Al<sub>2</sub>Fe<sub>15</sub>Si<sub>28</sub>Ir<sub>3</sub>W<sub>7</sub> (P-3m1) by ML-r2SCAN => largest local spin moment inside an integration sphere 1.13 Bohr magnetons
NiFe<sub>6</sub>Al<sub>5</sub> (C2/m) by ML-r2SCAN => largest local spin moment inside an integration sphere 2.57 Bohr magnetons